Machine-learning estimates, not calculations

estimated r²SCAN+rVV10 run on P63/mmc Be(0001) on Fm-3m K2S(111) (remark: this method failed a lab check: work of separation) finished: work of interfacial separation = 0.42 J/m^2